{"compound": "Sr4Ni2B2S4O5", "space_group": "P-1", "system": "(011) surface plane, from the bulk band edges", "method": "ML-HSE06", "ionization energy [eV]": 5.21}
{"compound": "BiCuW2O8", "space_group": "P-1", "system": "(010) surface plane, from the bulk band edges", "method": "ML-HSE06", "ionization energy [eV]": 5.08}
{"compound": "BaCa2Ge3O9", "space_group": "Cc", "system": "(13-1) surface plane, from the bulk band edges", "method": "ML-r2SCAN", "ionization energy [eV]": 6.93}
{"compound": "K2HgF4·H2O", "space_group": "Pbam", "system": "(100) surface plane, from the bulk band edges", "method": "ML-r2SCAN", "ionization energy [eV]": 6.62}
{"compound": "WO(AgO4)", "space_group": "Pna2_1", "system": "(100) surface plane, from the bulk band edges", "method": "ML-r2SCAN+U", "ionization energy [eV]": 7.36}
{"compound": "CaGeHfO5", "space_group": "C2/c", "system": "(100) surface plane, from the bulk band edges", "method": "ML-HSE06", "ionization energy [eV]": 8.04}
{"compound": "NdBN3H3", "space_group": "P6_3/m", "system": "(0001) surface plane, from the bulk band edges", "method": "ML-r2SCAN", "remark": "4f levels left out", "ionization energy [eV]": 4.24}
{"compound": "TiSn2Te4", "space_group": "P42/mbc", "system": "(100) surface, from the bulk band edges", "method": "ML-r2SCAN", "ionization energy [eV]": 4.59}
{"compound": "Tl2Mn2O7", "space_group": "Fd-3m", "system": "(331) surface, from the bulk band edges", "method": "ML-r2SCAN+U", "ionization energy [eV]": 6.45}
{"compound": "NaCdVO4", "space_group": "Cmcm", "system": "(131) surface plane, from the bulk band edges", "method": "ML-HSE06", "ionization energy [eV]": 7.79}
{"compound": "anhydrous zinc sulfate", "space_group": "Pnma", "system": "(100) surface plane, from the bulk band edges", "method": "ML-HSE06", "ionization energy [eV]": 9.53}
{"compound": "Zr3O3N2", "space_group": "Cmcm", "system": "(100) surface, from the bulk band edges", "method": "ML-HSE06", "ionization energy [eV]": 5.89}
{"compound": "Mg2SO3", "space_group": "Cc", "system": "(010) surface plane, from the bulk band edges", "method": "ML-r2SCAN+rVV10", "ionization energy [eV]": 5.65}
{"compound": "Ba2TiOF6", "space_group": "Cc", "system": "(021) surface plane, from the bulk band edges", "method": "ML-r2SCAN", "ionization energy [eV]": 7.80}
{"compound": "CsCuF3", "space_group": "I4/mcm", "system": "(110) surface plane, from the bulk band edges", "method": "ML-r2SCAN", "ionization energy [eV]": 5.55}
{"compound": "K3AgNi2F9", "space_group": "C2/m", "system": "(10-1) surface plane, from the bulk band edges", "method": "ML-HSE06", "ionization energy [eV]": 7.20}
{"compound": "Sr3AsP", "space_group": "Pm-3m", "system": "(210) surface plane, from the bulk band edges", "method": "ML-HSE06", "ionization energy [eV]": 2.91}
{"compound": "MgSrAg2P2", "space_group": "P-3m1", "system": "(10-12) surface plane, from the bulk band edges", "method": "ML-HSE06", "ionization energy [eV]": 3.51}
{"compound": "ZnAl2S4", "space_group": "Cc", "system": "(021) surface, from the bulk band edges", "method": "ML-HSE06", "ionization energy [eV]": 7.56}
{"compound": "KLuMg6S8", "space_group": "R-3m", "system": "(0001) surface plane, from the bulk band edges", "method": "ML-HSE06", "ionization energy [eV]": 2.71}
{"compound": "K4BaBr6", "space_group": "Cmcm", "system": "(041) surface, from the bulk band edges", "method": "ML-r2SCAN+rVV10", "ionization energy [eV]": 6.25}
{"compound": "Nd2Cu2O5", "space_group": "Pnma", "system": "(001) surface plane, from the bulk band edges", "method": "ML-r2SCAN", "remark": "4f levels left out", "ionization energy [eV]": 4.69}
{"compound": "Ba3NiO4", "space_group": "R-3c", "system": "(0001) surface, from the bulk band edges", "method": "ML-HSE06", "ionization energy [eV]": 4.13}
{"compound": "BaMgS2", "space_group": "I-42d", "system": "(110) surface plane, from the bulk band edges", "method": "ML-r2SCAN+rVV10", "ionization energy [eV]": 5.07}